Machine-learning estimates, not calculations

When a fcc Al (100)/tetragonal V<sub>8</sub>N (100) stack is calculated with ML-estimated r2SCAN+rVV10, the work of separation (WoS) is 4.03 J m-2. We ran ML-estimated r2SCAN+rVV10 on a trigonal TiTe<sub>2</sub> (0001)/cubic GaN (100) stack (remark: this method failed a lab check: work of separation) and found that its work of separation (WoS) is 0.65 J m-2. We ran ML-estimated r2SCAN+rVV10 on an α-Mg<sub>3</sub>Sb<sub>2</sub> (0001)/α-B<sub>6</sub>O (0001) stack and found that its work of separation (WoS) is 1.46 J m-2. We ran ML-estimated r2SCAN+rVV10 on P213 CoSi(100) on Pmc21 AlGaN2(010) [wurtzite (10-10)] (remark: this method failed a lab check: work of separation) and found that its work of separation (WoS) is 2.09 J m-2. We ran ML-estimated r2SCAN+rVV10 on a L12 ScRh<sub>3</sub> (100)/cubic YbHg (110) stack and found that its work of separation (WoS) is 3.32 J m-2. We ran ML-estimated r2SCAN+rVV10 on a rhombohedral B<sub>13</sub>C<sub>2</sub> (01-12)/cubic LaB<sub>6</sub> (111) stack and found that its work of separation (WoS) is 2.78 J m-2. We ran ML-estimated r2SCAN+rVV10 on the Na (110)/YB<sub>2</sub> (10−11) interface (remark: this method has passed no lab check, and failed one on pairs that react) and found that its interfacial cleavage energy is 1.01 J m-2. When a hexagonal Ti<sub>3</sub>Se<sub>4</sub> (10-10)/trigonal Nd<sub>2</sub>O<sub>2</sub>Se (0001) stack is calculated with ML-estimated r2SCAN+rVV10 (remark: this method failed a lab check: work of separation), the work of separation (WoS) is 1.11 J m-2. When P63/mmc C(0001) on P-6m2 WC(11-20) is calculated with ML-estimated r2SCAN+rVV10, the work of separation (WoS) is 0.86 J m-2. We ran ML-estimated r2SCAN+rVV10 on a C15 YNi<sub>2</sub> (110)/tetragonal MoO<sub>2</sub> (001) stack and found that its work of separation (WoS) is 2.87 J m-2. When an orthorhombic Hf<sub>3</sub>AlN (010)/cubic AuZn (100) stack is calculated with ML-estimated r2SCAN+rVV10, the work of separation (WoS) is 4.03 J m-2. We ran ML-estimated r2SCAN+rVV10 on F-43m ScPtSb(110) on Pa-3 MgSe2(110) and found that its work of separation (WoS) is 1.77 J m-2.